Rough figures, taken from calculations and perturbed at random.

For a gallium antisite on the arsenic site next to magnesium at the gallium position (Ga_As–Mg_Ga) in cubic AsGa, approximate HSE06 hybrid DFT gives the binding energy of the complex (neutral defects, positive means attraction) as 1.25 eV.
For reference, the approximate HSE06 hybrid DFT binding energy of the complex (neutral defects, positive means attraction) for B on Si's site next to interstitial O in diamond cubic Si (Fd-3m) is 0.26 eV.
For C on N's site next to C on N's site in h-BN (P63/mmc), the binding energy of the complex (neutral defects, positive means attraction) at the approximate HSE06 hybrid DFT level of theory is -0.15 eV.
The approximate HSE06 hybrid DFT prediction for the binding energy of the complex (neutral defects, positive means attraction) of silicon at the aluminum position next to silicon at the aluminum position (Si_Al–Si_Al) in B3 AlAs is 0.67 eV.
The approximate HSE06 hybrid DFT result for the binding energy of the complex (neutral defects, positive means attraction) of Na on Zn's site next to Na on Zn's site in wurtzite ZnO (P63mc) (remark: a level of Na_Zn may be missing) is about 0.5 eV.
Turning to chlorine at the selenium position next to molybdenum at the tungsten position (Cl_Se–Mo_W) in 2H-Se2W (P6_3/mmc, no. 194), the approximate HSE06 hybrid DFT binding energy of the complex (neutral defects, positive means attraction) amounts to 0.3 eV.
The binding energy of the complex (neutral defects, positive means attraction) obtained with approximate HSE06 hybrid DFT for lithium at the zinc position next to a gallium-site vacancy (Li_Zn–V_Ga) in GaInO4Zn (P2/m, no. 10, modeled as an ordered alloy) (remark: Li_Zn–v_Ga(0) can rearrange into a lower defect; Li_Zn–v_Ga can rearrange into a lower defect; the host may rearrange around v_Ga(0); v_Ga can rearrange into a lower defect) is 1.51 eV.
Modelling titanium at the hafnium position next to an oxygen-site vacancy (Ti_Hf–V_O) in HfO2 (Pca2_1, no. 29) with approximate HSE06 hybrid DFT, one finds that the binding energy of the complex (neutral defects, positive means attraction) is 0.33 eV.
The table lists the approximate HSE06 hybrid DFT binding energy of the complex (neutral defects, positive means attraction) for C on As's site next to interstitial H in CuAu-I ordered InGaAs2 (P-4m2, an ordered alloy) as 2.00 eV.
Note on a boron substitutional next to a zinc substitutional (B_Si–Zn_Si) in diamond cubic Si (Fd-3m, no. 227): binding energy of the complex (neutral defects, positive means attraction) with approximate HSE06 hybrid DFT is about 0.57 eV.
The predicted binding energy of the complex (neutral defects, positive means attraction) for an arsenic substitutional next to the carbon interstitial (As_Si–C_i) in diamond cubic Si, using approximate HSE06 hybrid DFT, is 0.90 eV.
System: fluorine at the oxygen position next to magnesium at the titanium position (F_O–Mg_Ti) in tetragonal O3SrTi (I4/mcm, no. 140) (remark: sensitive to the host's soft mode; the perfect host can distort, which the reference lacks; the host may rearrange around Mg_Ti(0)); functional: approximate HSE06 hybrid DFT; binding energy of the complex (neutral defects, positive means attraction): 2.90 eV.
